1. Al0.5625Ga0.4375As0.6875P0.3125/HgZnS (Hg fraction 0.4375) heterostructure, pseudomorphic on InP(001): ML-HSE06 + SOC (remark: this method failed a lab check) CBM of Hg0.4375Zn0.5625S relative to Al0.5625Ga0.4375As0.6875P0.3125 -0.73 eV
2. In0.0625Al0.0625Ga0.875Sb/AlGaAs (Al fraction 0.1875) heterostructure, pseudomorphic on GaAs(001): ML-HSE06 + SOC (remark: this method failed a lab check) CBM of Al0.1875Ga0.8125As relative to In0.0625Al0.0625Ga0.875Sb 0.01 eV
3. In0.25Ga0.75As0.0625Sb0.9375/Al0.375Ga0.625As0.1875Sb0.8125 heterostructure, pseudomorphic on GaSb(110): ML-HSE06 + SOC (remark: this method failed a lab check) CBM of Al0.375Ga0.625As0.1875Sb0.8125 relative to In0.25Ga0.75As0.0625Sb0.9375 0.20 eV
4. InGaAs (In fraction 0.5)/In0.5Al0.4375Ga0.0625As0.875Sb0.125 heterostructure, pseudomorphic on InP(001): ML-HSE06 + SOC (remark: this method failed a lab check) CBM of In0.5Al0.4375Ga0.0625As0.875Sb0.125 relative to In0.5Ga0.5As 0.41 eV
5. InGaP (In fraction 0.1875)/In0.0625Al0.9375As0.3125P0.6875 heterostructure, pseudomorphic on Ge(110): ML-HSE06 + SOC (remark: this method failed a lab check) CBM of In0.0625Al0.9375As0.3125P0.6875 relative to In0.1875Ga0.8125P -0.23 eV
6. AlGaP (Al fraction 0.8125)/AlGaP (Al fraction 0.1875) heterostructure, pseudomorphic on Ge(110): ML-HSE06 + SOC (remark: this method failed a lab check) CBM of Al0.1875Ga0.8125P relative to Al0.8125Ga0.1875P 0.21 eV
7. In0.25Al0.75P0.1875Sb0.8125/In0.375Ga0.625As0.3125Sb0.6875 heterostructure, pseudomorphic on InAs(001): ML-HSE06 + SOC (remark: this method failed a lab check) CBM of In0.375Ga0.625As0.3125Sb0.6875 relative to In0.25Al0.75P0.1875Sb0.8125 -0.79 eV
8. ZnCdSe (Zn fraction 0.6875)/Zn0.8125Mg0.1875S0.6875Te0.3125 heterostructure, pseudomorphic on Zn0.3125Cd0.6875S(001): ML-HSE06 + SOC (remark: this method failed a lab check) CBM of Zn0.8125Mg0.1875S0.6875Te0.3125 relative to Zn0.6875Cd0.3125Se 0.48 eV
9. CdSTe (Te fraction 0.8125)/InAlP (In fraction 0.25) heterostructure, pseudomorphic on GaAs(001): ML-HSE06 + SOC (remark: this method failed a lab check) CBM of In0.25Al0.75P relative to CdS0.1875Te0.8125 0.31 eV
10. In0.3125Ga0.6875Sb/MgSe0.75Te0.25 on ZnTe(001): ML-HSE06 + SOC (remark: this method failed a lab check) CBM of MgSe0.75Te0.25 relative to In0.3125Ga0.6875Sb 0.50 eV
11. AlAsP (P fraction 0.625)/InGaAs (In fraction 0.0625) heterostructure, pseudomorphic on GaP(001): ML-HSE06 + SOC (remark: this method failed a lab check) CBM of In0.0625Ga0.9375As relative to AlAs0.375P0.625 0.42 eV
12. ZnTe/AlGaSb (Al fraction 0.125) heterostructure, pseudomorphic on GaSb(001): ML-HSE06 + SOC (remark: this method failed a lab check) CBM of Al0.125Ga0.875Sb relative to ZnTe -0.53 eV
13. AlGaAs (Al fraction 0.4375)/InAlP (In fraction 0.0625) heterostructure, pseudomorphic on In0.9375Ga0.0625P(110): ML-HSE06 + SOC (remark: this method failed a lab check) CBM of In0.0625Al0.9375P relative to Al0.4375Ga0.5625As -0.13 eV
14. Hg0.375Mg0.625S0.8125Se0.1875/CdS0.75Se0.25 on InP(001): ML-HSE06 + SOC (remark: this method failed a lab check) CBM of CdS0.75Se0.25 relative to Hg0.375Mg0.625S0.8125Se0.1875 -0.17 eV
15. GaN/InAlN (In fraction 0.1875) heterostructure, pseudomorphic on Al0.3125Ga0.6875N(0001): ML-HSE06 + SOC (remark: this method failed a lab check) CBM of In0.1875Al0.8125N relative to GaN 0.29 eV
16. HgCdS (Hg fraction 0.1875)/InGaAs (In fraction 0.3125) heterostructure, pseudomorphic on InP(110): ML-HSE06 + SOC (remark: this method failed a lab check) CBM of In0.3125Ga0.6875As relative to Hg0.1875Cd0.8125S 0.07 eV